Surrogate-model predictions

crystal, method, remark, work of separation [J m-2]
Cmcm ZrSi(001) grown on Immm Nb3B4(001), estimated r2SCAN+rVV10, -, 3.4
I-4 Cu2ZnGeTe4(001) grown on R-3m CuGaO2(01-12), estimated r2SCAN+rVV10, -, 0.6
Fm-3m ScN(100) on R-3m B6As(0001), estimated r2SCAN+rVV10, -, 1.8
P21/c MoO2(100) grown on Fm-3m LaH2(110), estimated r2SCAN+rVV10, -, 1.8
P63/mmc Sr(10-10) on Fm-3m Pt(111), estimated r2SCAN+rVV10, -, 3.3
Im-3m Ta(110) on R-3m Bi4Se3(0001), estimated r2SCAN+rVV10, -, 3.1
P63/mmc Ti2AlC(0001) grown on P-3m1 Pr2O2Se(0001), estimated r2SCAN+rVV10, this method failed a lab check: work of separation, 2.3
Cmcm Pd3S(110) grown on I41/amd WB(001), estimated r2SCAN+rVV10, -, 3
Pbcn W2C(010) grown on I4/mcm Ir3Si(101), estimated r2SCAN+rVV10, -, 5.3
C2/m Ni3Sn4(001) grown on Fm-3m PaAs(100), estimated r2SCAN+rVV10, -, 1.9
Pm-3m CoAl(110) grown on Pm-3m ZrRu(111), estimated r2SCAN+rVV10, -, 4.1
Imm2 Cu2SnTe3(101) grown on R-3m CaUO4(01-12), estimated r2SCAN+rVV10, this method failed a lab check: work of separation, 0.7